Within ML-r2SCAN+rVV10, In4As3S [I-42m] is found to have a Poisson ratio of 0.392.
Within ML-r2SCAN, H2Ni3TiO6 [C2/m] is found to have a predicted least direct gap of 1.50 eV.
LiUO3Br [P21/m] was studied in ML-r2SCAN shifted to the HSE06 gap + SOC, where its Abbe number equals 11.1.
Ca(BiF6)2 [P1] was studied in ML-r2SCAN+rVV10 and r2SCAN, where its total infrared intensity equals 2523 km/mol.
Ti2RhSi2 [C2/m] was studied in ML-r2SCAN, where its rms Fermi velocity equals 2.46 ×10⁵ m/s.
Within ML-r2SCAN+rVV10, a Sb(0001)/LaScO3(010) (orthorhombic perovskite structure) stack is found to have a spacing of 1.88 Å.
Mg5Ru4Zn [P4/mmm] was studied in ML-r2SCAN, where its unscreened plasma energy of free electrons equals 5.80 eV.
Mn3Co4Ge6 [Cmm2] was studied in ML-r2SCAN, where its size of the spin polarisation at Fermi level equals 3.8 %.
Within ML-r2SCAN, SiY2Pd2 [P4/mbm] is found to have a reflectance (633 nm) of 50.5 %.
Within ML-r2SCAN+rVV10 shifted to the HSE06 gap, Rb3Ca21BiP14 [C2/c] is found to have a birefringence at long wavelengths of 0.044.
A Pt_Cd center in CdZnS2 [P-4m2] was studied in ML-r2SCAN, against HSE06's band edges, where its defect's deepest level, from the nearer band edge equals 1.02 eV.
Zr2Rh2Sn [P4/mbm] was studied in ML-r2SCAN, where its resistivity times mean free path equals 23.3 ×10⁻¹⁶ Ω m².